Machine-learning estimates, not calculations

According to ML-HSE06, the first-neighbour pair formed by substitutional Ti on the Ga site and a single Co interstitial in cubic GaAs (remark: shallow levels aren't counted) has a transition level above valence band (+2/+1) of 0.27 eV.
At the estimated HSE06 level, the Al_B-Ta_B complex in cubic BAs (remark: shallow levels aren't counted) shows an energy of the +2/+1 transition below the conduction band bottom of 1.17 eV.
At the ML-HSE06 level, substitutional P on the Ga site in the first coordination shell of Zr occupying one Ga site in wurtzite GaN shows a binding energy in the neutral charge state of 0.64 eV.
According to ML-HSE06, the nearest-neighbour pair of Be occupying one Mo site and one Li atom in an interstitial position in 2H-MoS2 has a fixed-charge binding energy for Be_Mo(-1) + Li_i(+1) → Be_Mo–Li_i(0) of 0.79 eV.